Estimates for ideal, clean interfaces

P-3m1 Ag2F(01-11) on Fm-3m Ar(111) by surrogate r²SCAN+rVV10 (remark: this method failed a lab check: work of separation) => work of separation 0.2 J/m2
antifluorite Ir2P(100)/tetragonal Cu2CdGeSe4(001) stack by surrogate r²SCAN+rVV10 (remark: this method failed a lab check: work of separation) => work of separation 2.1 J/m2
P63mc ZnO(11-20) on P2/c InTaO4(110) by surrogate r²SCAN+rVV10 => work of separation 1.1 J/m2
cubic RhSi(111)/cubic RbBr(100) stack by surrogate r²SCAN+rVV10 (remark: this method failed a lab check: work of separation) => work of separation 0.6 J/m2
cubic SrMg(111)/monoclinic MnPS3(001) stack by surrogate r²SCAN+rVV10 (remark: this method failed a lab check: work of separation) => work of separation 1.1 J/m2
cubic CdS(110)/tetragonal CuAlS2(110) stack by surrogate r²SCAN+rVV10 => work of separation 0.6 J/m2
trigonal MgI2(01-11)/orthorhombic TlF(001) stack by surrogate r²SCAN+rVV10 => work of separation 0.4 J/m2
rhombohedral Pt2Te3(0001)/orthorhombic Mo2C(101) stack by surrogate r²SCAN+rVV10 => work of separation 2 J/m2
trigonal SiTe2(10-10)/hexagonal ZrNi3(10-10) stack by surrogate r²SCAN+rVV10 => work of separation 2.7 J/m2
P63/mmc AlTi4N3(0001) on P-3m1 MgO2H2(0001) by surrogate r²SCAN+rVV10 (remark: this method failed a lab check: work of separation) => work of separation 0.7 J/m2
Pm-3m LaCd(110) on P63/mmc ZrNi3(10-10) by surrogate r²SCAN+rVV10 => work of separation 3.2 J/m2
Bi(0001) on top of TiO2(110) (brookite structure) by surrogate r²SCAN+rVV10 (remark: this method failed a lab check: a work of adhesion's change between two substrates) => work of separation 0.4 J/m2
C2/m As2Te3(001) on P-3m1 Ge2As2Te5(0001) by surrogate r²SCAN+rVV10 => work of separation 0.3 J/m2
tetragonal Ta5Si3(101)/tetragonal Mo5Si3(101) stack by surrogate r²SCAN+rVV10 => work of separation 6 J/m2
P-4m2 InGaAs2(112) [zincblende (110)] on Fm-3m LiH(100) by surrogate r²SCAN+rVV10 => work of separation 0.4 J/m2
Cmcm ScSi(001) on F-43m ZnS(110) by surrogate r²SCAN+rVV10 (remark: this method failed a lab check: work of separation) => work of separation 1.1 J/m2
P-6m2 NbN(10-10) on Cmce Ga(100) by surrogate r²SCAN+rVV10 => work of separation 1.2 J/m2
NaCl-type InTe(111)/cubic ScPd3(111) stack by surrogate r²SCAN+rVV10 => work of separation 2 J/m2
orthorhombic Si2N2O(110)/monoclinic Ta2O5(110) stack by surrogate r²SCAN+rVV10 => work of separation 1.7 J/m2
cubic MgPd(100)/hexagonal Sr(10-10) stack by surrogate r²SCAN+rVV10 => work of separation 2.3 J/m2
tetragonal Hf5Te4(110)/monoclinic Cu2GeS3(010) stack by surrogate r²SCAN+rVV10 (remark: this method failed a lab check: work of separation) => work of separation 1 J/m2
Pu2C3-type Y2C3(110)/orthorhombic perovskite SrNbO3(100) stack by surrogate r²SCAN+rVV10 => work of separation 1.7 J/m2
hexagonal Zr5Al3C(10-10)/oP10-CrB4(101) stack by surrogate r²SCAN+rVV10 => work of separation 3.5 J/m2
orthorhombic Ni2Si(100)/tetragonal CaMoO4(112) stack by surrogate r²SCAN+rVV10 (remark: this method failed a lab check: work of separation) => work of separation 1.2 J/m2